Estimated by a model fitted to DFT

Formula; Space group; System; Functional; Remark; Result
wurtzite AlN; -; K_i interstitial beside substitutional calcium on the aluminum sublattice; estimated HSE06; -; binding energy (Fermi level at mid-gap) 0.79 eV
SnO2; P42/mnm; In(i) carrying total charge +1, rutile; ML-predicted r2SCAN; -; long-range migration barrier 0.58 eV
germanium; -; Pd at a site normally held by Ge adjacent to an extra Cu atom between lattice sites; ML-HSE06; -; binding energy (positive if they attract) (Fermi level at the valence band's top) 0.35 eV
α-quartz SiO2; P3221; Ge on Si's site next to Sb on Si's site; ML-predicted HSE06; shallow levels aren't counted; +1/-1 charge-state transition energy above the VBM 4.62 eV